Estimated by a model fitted to DFT

ML-predicted r²SCAN run on bulk 2H-tungsten disulfide (space group #194), iodine interstitial migration, charge state +1 finished: migration barrier = 0.97 eV
ML-estimated r²SCAN run on SiC (space group F-43m), As migration by the interstitial mechanism, 3C, charge +3 finished: migration barrier = 3.45 eV
ML-r²SCAN run on MoS2 (space group P63/mmc), Sc migration by the interstitial mechanism, bulk 2H, charge +1 finished: migration barrier = 1.44 eV
surrogate r²SCAN run on rhombohedral LAO (space group #167), cobalt interstitial migration, charge state +1 finished: migration barrier = 2.23 eV